ordered CaSe₀.₅S₀.₅ (P3m1), at 300 K by ML-r2SCAN+rVV10 => phonon thermal conductivity of the isotopically pure crystal 8 W/m-K
C₁₈H₃₀N₄S₂ (P-1), temperature: 300 by ML-r²SCAN => isotopically pure average lattice thermal conductivity at 300 K (r2SCAN, BTE) 1.5 W/m-K
Mg3MoS2O4 (R3), temperature: 300 by ML-r²SCAN => isotopically pure average lattice thermal conductivity at 300 K (r2SCAN, BTE) 7 W/m-K
BaB₅O₇F₃ (Cmc2₁), at 300 K by ML-r²SCAN => phonon thermal conductivity of the isotopically pure crystal 1.7 W/m-K
Zn₃Al₂S₆ (Cm), temperature: 300 by ML-r²SCAN => isotopically pure average lattice thermal conductivity at 300 K (r2SCAN, BTE) 11 W/m-K
La₃YN₄ (P2/c), at 300 K by ML-r²SCAN => phonon thermal conductivity of the isotopically pure crystal 3.0 W/m-K
Cu₂TiS₃ (Cc) by ML-r²SCAN => isotopically pure average lattice thermal conductivity at 300 K (r2SCAN, BTE) 2.7 W/m-K
KTaW₂Si₆N₁₂ (P-62m), temperature: 300 by ML-r²SCAN => isotopically pure average lattice thermal conductivity at 300 K (r2SCAN, BTE) 82 W/m-K
ordered Sb₂Te₀.₅Se₂.₅ (P2₁) by ML-r2SCAN+rVV10 => isotopically pure average lattice thermal conductivity at 300 K (r2SCAN, BTE) 0.8 W/m-K
BiRuSe (P21/c) by ML-r2SCAN+rVV10 => isotopically pure average lattice thermal conductivity at 300 K (r2SCAN, BTE) 13 W/m-K
Cs2NaFeF6 (R-3m), at 300 K by ML-r2SCAN+U => phonon thermal conductivity of the isotopically pure crystal 1.1 W/m-K
CuNb₃O₈ (Cmcm) by ML-r²SCAN => isotopically pure average lattice thermal conductivity at 300 K (r2SCAN, BTE) 2.3 W/m-K